Surrogate-model predictions

crystal & system & theory & remark & charge-state transition level (3-/4-) referenced to the VBM [eV] \\
\hline
ferroelectric orthorhombic HfO2 & complex formed by vanadium in an interstitial position and hafnium-site lithium & ML-predicted HSE06 hybrid DFT & shallow levels aren't counted & 5.56 \\